These calculated values have been blurred a little, so none is exact.

As for Na as an interstitial at the interface of Si0.5Ge0.5 on Ge(001) (1.55×10¹⁴ per cm²) (remark: the alloy is an ordered stand-in), the E(solute at interface) − E(solute in bulk Si0.5Ge0.5) with approximate r2SCAN meta-GGA comes out at about 0.00 eV.
The approximate HSE06 hybrid DFT functional places the metastable (+1/0) thermodynamic transition level above the valence band edge for Al on Hf's site next to C on O's site in HfZrO4 (Pc, an ordered alloy) at about 2.87 eV.
The approximate r2SCAN meta-GGA number for the solute segregation energy at the strongest trapping site of Ba in Mo at 650 K is -3.18 eV.
With exchange and correlation described by approximate HSE06 hybrid DFT, the (0/-3) thermodynamic transition level above the valence band edge for a defect pair of a F atom occupying an O lattice site and a Zr vacancy defect (FO–VZr) in monoclinic ZrO2 (P21/c) (remark: the host may rearrange around F_O–v_Zr(0); F_O–v_Zr can rearrange into a lower defect) is about 1.40 eV.
The approximate dielectric-dependent hybrid + SOC value of the CBO (second layer − the first layer) for the KTaO3/PbSnxTi1−xO3 (x = 0.5) interface on PbSn0.5Ti0.5O3(001) (remark: this method failed a lab check: barrier for electrons) is 0.08 eV.
In approximate HSE06 hybrid DFT, the (0/-2) thermodynamic transition level above the valence band edge associated with P on Te's site next to interstitial H in ZnTe (F-43m) is about 2.3 eV.
For the GB segregation free energy of Rh dissolved in Ru at 900 K, approximate r2SCAN meta-GGA yields about -0.1 eV.
If approximate HSE06 hybrid DFT is used for a defect pair of an Al atom occupying a Si lattice site and an O vacancy defect (AlSi–VO) in zircon (ZrSiO4), the resulting (-1/-2) thermodynamic transition level below the conduction band edge is 0.7 eV.
Estimated Em (3D) for Ti migration by the interstitial mechanism in Si (Fd-3m, diamond-cubic, charge +1, unpaired electrons: 3) (approximate HSE06 hybrid DFT): about 1.79 eV.
With exchange and correlation described by approximate r2SCAN meta-GGA, the metastable (-1/-2) thermodynamic transition level above the valence band edge for Sn on Hf's site next to Ti on Hf's site in monoclinic HfO2 (P21/c) is about 4.4 eV.
Next is the InGaN2(100) [wurtzite (11-20)]/RbDyO2(0001) heterojunction (remark: 4f levels left out), where approximate r²SCAN+rVV10 with HSE06 band edges puts the VBO (film − the substrate) at -1.25 eV.
The pairing energy (energy released on pairing) for Fermi energy at mid-gap obtained with approximate HSE06 hybrid DFT for a defect pair of a N atom occupying an O lattice site and a S atom occupying an O lattice site (NO–SO) in α-quartz SiO2 (P3221) is about 0.61 eV.
For a system consisting of a defect pair of a C atom occupying an O lattice site and a F atom occupying an O lattice site (CO–FO) in α-Al2O3 (R-3c) (remark: C_O–F_O(-1) has rearranged away from the named sites), the approximate HSE06 hybrid DFT (-1/-3) thermodynamic transition level above the valence band edge is about 7.37 eV.
